Neural-network predictions for possibly hypothetical materials (not calculations)

## I4/mmm SrO2(001) on P21/m V2O5(001)
ML-r²SCAN+rVV10 results
remark: this method failed a lab check
ideal work of separation (W_sep): 0.43 J m-2

## tetragonal SrAl4Sb2O12 in I4/m, #87, point defect O_{i}
ML-HSE results
remark: further charges may be stable
charge-state transition level (+/0) referenced to the VBM: 1.22 eV

## glassy Si0.62Al0.38O0.96N0.57
an ML model of a learned potential results
density (d): 2.75 g cm⁻³

## PtCuSn2 in P-3m1
ML-r²SCAN results
plasma frequency ω_p: 7.09 eV

## Zn0.625Cd0.375Se/Zn0.0625Mg0.9375S0.75Se0.25 on AlAs(001)
ML-HSE06 + spin-orbit coupling results
remark: this method failed a lab check
barrier height for electrons going from Zn0.625Cd0.375Se to Zn0.0625Mg0.9375S0.75Se0.25: 0.87 eV

## monoclinic AgMgInTe3 in C2/c, #15
ML-r²SCAN+rVV10 results
electron effective mass: 0.162 m_0

## iron(110) contact to 1L palladium diselenide
ML-r²SCAN+rVV10 results
rigid work of separation: 3.82 J m-2

## triclinic Ti4Cu4SiP6O29 in P-1, #2
ML-HSE results
ε_∞: 3.39

## hexagonal Ra3Ta6Ge4O26 in P-62m, #189
ML-HSE results
ε_∞: 3.80

## Sc2Te3 in R-3m
ML-r²SCAN+rVV10 results
remark: without LO-TO splitting
highest optical phonon frequency at Γ: 265 cm⁻¹

## HfSiS(001)/BaSiN2(010)
ML-r²SCAN+rVV10 results
remark: this method failed a lab check
ideal work of separation (W_sep): 0.56 J m-2

## amorphous Hf65As35 oxide
ML-r²SCAN+rVV10 results
remark: a learned potential made the glass
tensile modulus: 105 GPa

## cubic Lu2O3 in Ia-3, #206, point defect H_{i}
an ML model of the study of a defect (r²SCAN, against HSE06's band edges) results
remark: further charges may be stable
ΔH_f of the defect at E_F = E_VBM + E_g/2 in its most favorable growth limit: 1.04 eV

## orthorhombic NbPdTe5 in Pnma, #62
ML-r²SCAN+rVV10 results
formation energy from the elements: -0.40 eV atom⁻¹

## nickel ditelluride contact to 1L antimony telluride
ML-r²SCAN+rVV10 with HSE06 band edges results
remark: this method failed a lab check
φ_Bn: 0.04 eV

## Pm-3m TbMg(100) on Fm-3m RbI(100)
ML-r²SCAN+rVV10 with HSE06 band edges results
remark: this method failed a lab check; 4f levels left out
φ_Bn: 0.37 eV

## trigonal CdBeS2 in P-3m1, #164
ML-r²SCAN+rVV10 results
incompressibility: 78 GPa

## Tutton salt Cs2Mg(SO4)2·6H2O(10-2)
ML-r²SCAN results
γ_surf: 0.22 J m-2

## c-BN(001) with a titanium monoantimonide overlayer
ML-r²SCAN results
interfacial energy σ: 3.08 J m-2

## monoclinic Sm3Os2Au4 in C2/m, #12
ML-r²SCAN results
resistivity ρ at 300 K: 54 uOhm cm

## indium(101) contact to 1L WSSe (S side down)
ML-r²SCAN+rVV10 results
rigid work of separation: 0.42 J m-2

## monoclinic Ba2SrAs2(100) in P2_1/c, #14
ML-r²SCAN results
valence band maximum below the vacuum level: 3.00 eV

## Tl8BaSnTe6 in Cm
ML-HSE results
estimated E_g: 0.80 eV

## tetragonal Ce4PaS10 in I4/m, #87
ML-HSE results
estimated E_g: 0.28 eV

## Ga0.9Al0.1O0.91N0.39/silicon
ML-r²SCAN with hybrid band edges results
remark: a learned potential made the glass; this method failed a lab check
conduction band offset (Ga0.9Al0.1O0.91N0.39 relative to Si): -0.52 eV

## monoclinic CsU(PO4)2 in Pm, #6
ML-HSE results
estimated E_g: 3.65 eV

## titanium carbide (100) contact to 1L bismuth selenide
ML-r²SCAN+rVV10 with HSE06 band edges results
remark: this method failed a lab check
φ_Bn: -0.68 eV

## hexagonal LaPdAuSeO6 in P-62m, #189
ML-r²SCAN results
remark: without LO-TO splitting
highest optical phonon frequency at Γ: 768 cm⁻¹

## CoCu2Ge6P9 in P-4m2
ML-r²SCAN results
estimated E_g: 0.00 eV

## glassy (SiO2)0.831(B2O3)0.124(WO3)0.045
ML-r²SCAN+rVV10 results
remark: a learned potential made the glass
mass per unit volume: 2.33 g cm⁻³

## tetragonal Ca2AlTaO6 in I4/m, #87
ML-HSE results
ε_∞: 3.82

## TaSbO5 in C2/c, Ir on Sb's site
ML-HSE results
remark: further charges may be stable
charge-state transition level (+/0) referenced to the VBM: 0.69 eV